Surrogate-model predictions

crystal  method  remark  result
Pt3Si(11-1) [C2/m]/MoO2(100) [P21/c] stack  estimated r²SCAN+rVV10  -  ideal work of separation (W_sep) 2.3 J m⁻²
YSi2(10-11) [P6/mmm]/TaN(10-11) [P-6m2] stack  estimated r²SCAN+rVV10  -  ideal work of separation (W_sep) 3.3 J m⁻²
Ru7B3(10-10) [P63mc]/Y2BiO2(101) [I4/mmm] stack  estimated r²SCAN+rVV10  -  ideal work of separation (W_sep) 2.2 J m⁻²
Mn2Au(001) [I4/mmm]/TiNb3O6(10-11) [R-3] stack  estimated r²SCAN+rVV10  this method failed a lab check: work of separation  ideal work of separation (W_sep) 1.7 J m⁻²
Fm-3m Ba2MgWO6(111) on R-3m Ba3V2O8(0001)  estimated r²SCAN+rVV10  -  ideal work of separation (W_sep) 1.7 J m⁻²
SrTl(111) [Pm-3m]/Pd3Sn(111) [Pm-3m] stack  estimated r²SCAN+rVV10  -  ideal work of separation (W_sep) 2.2 J m⁻²
NaInSe2(10-14) [R-3m]/BaSnO3(100) [Pm-3m] stack  estimated r²SCAN+rVV10  -  ideal work of separation (W_sep) 1.3 J m⁻²
Ag(111) [Fm-3m]/Pb(111) [Fm-3m] stack  estimated r²SCAN+rVV10  -  ideal work of separation (W_sep) 1.5 J m⁻²
SnO2(100) [P42/mnm]/SrSe(100) [Fm-3m] stack  estimated r²SCAN+rVV10  -  ideal work of separation (W_sep) 0.6 J m⁻²
CuAu(001) [P4/mmm]/AgInSe2(110) [I-42d] stack  estimated r²SCAN+rVV10  this method failed a lab check: work of separation  ideal work of separation (W_sep) 1.7 J m⁻²
BaNb7O9(001) [P4/mmm]/Au(111) [Fm-3m] stack  estimated r²SCAN+rVV10  -  ideal work of separation (W_sep) 1.4 J m⁻²
Ni(111) in contact with HfSiO4(101) (zircon type)  estimated r²SCAN+rVV10  this method failed a lab check: a work of adhesion's change between two substrates  separation work 1.5 J m⁻²
P63/mmc Ho(0001) on P-62m CaAgAs(0001)  estimated r²SCAN+rVV10  this method failed a lab check: work of separation  ideal work of separation (W_sep) 1.9 J m⁻²
LiPb(10-11) [R-3m]/Ge(111) [Fd-3m] stack  estimated r²SCAN+rVV10  this method failed a lab check: work of separation  ideal work of separation (W_sep) 1.5 J m⁻²
InAs(110) [F-43m]/Lu2Sn2O7(110) [Fd-3m] stack  estimated r²SCAN+rVV10  -  ideal work of separation (W_sep) 0.7 J m⁻²
AgGaSe2(110) [I-42d]/Li2S(111) [Fm-3m] stack  estimated r²SCAN+rVV10  -  ideal work of separation (W_sep) 0.3 J m⁻²
Pt2Si(112) [I4/mmm]/SrBi2Ta2O9(100) [Cmc21] stack  estimated r²SCAN+rVV10  this method failed a lab check: work of separation  ideal work of separation (W_sep) 1.4 J m⁻²
Hf2S(0001) [P63/mmc]/TbHg(100) [Pm-3m] stack  estimated r²SCAN+rVV10  -  ideal work of separation (W_sep) 3.2 J m⁻²
ZrRh3(110) [Pm-3m]/K(100) [Im-3m] stack  estimated r²SCAN+rVV10  -  ideal work of separation (W_sep) 1.4 J m⁻²
CaTi2O4(010) [Cmcm]/TbVO4(110) [I41/amd] stack  estimated r²SCAN+rVV10  this method failed a lab check: work of separation  ideal work of separation (W_sep) 1.8 J m⁻²
NbIr(100) [P4/mmm]/WN(0001) [P-6m2] stack  estimated r²SCAN+rVV10  -  ideal work of separation (W_sep) 6.1 J m⁻²
P63/mmc RhTe(10-11) on Fm-3m Pt(100)  estimated r²SCAN+rVV10  -  ideal work of separation (W_sep) 2.8 J m⁻²
Pd3Sn(111) [Pm-3m]/PtSe2(0001) [P-3m1] stack  estimated r²SCAN+rVV10  -  ideal work of separation (W_sep) 1.1 J m⁻²
Fe2B(101) [I4/mcm]/Sr2Sn(001) [Pnma] stack  estimated r²SCAN+rVV10  this method failed a lab check: work of separation  ideal work of separation (W_sep) 1.6 J m⁻²
Fm-3m BaSe(100) on I-42d AgAlTe2(110)  estimated r²SCAN+rVV10  -  ideal work of separation (W_sep) 0.4 J m⁻²
Pnma SrNbO3(100) on Fm-3m Rh2P(110)  estimated r²SCAN+rVV10  -  ideal work of separation (W_sep) 3 J m⁻²
Pm-3m ScPd3(110) on F-43m ZnS(110)  estimated r²SCAN+rVV10  this method failed a lab check: work of separation  ideal work of separation (W_sep) 1.8 J m⁻²
ScAl3(111) [Pm-3m]/Zr(10-11) [P63/mmc] stack  estimated r²SCAN+rVV10  -  ideal work of separation (W_sep) 3 J m⁻²
Nb(110) [Im-3m]/GaN(11-20) [P63mc] stack  estimated r²SCAN+rVV10  this method failed a lab check: work of separation  ideal work of separation (W_sep) 3 J m⁻²
Y2C3(110) [I-43d]/LaInO3(100) [Pnma] stack  estimated r²SCAN+rVV10  this method failed a lab check: work of separation  ideal work of separation (W_sep) 3 J m⁻²
La(001) in contact with Nb2O5(110) (B-type pentoxide type)  estimated r²SCAN+rVV10  this method failed a lab check: a work of adhesion's change between two substrates  separation work 2.7 J m⁻²
Sn(100) in contact with B-terminated MgB2(0001) (aluminium diboride type)  estimated r²SCAN+rVV10  this method has passed no lab check, and failed one on pairs that react  separation work 2.3 J m⁻²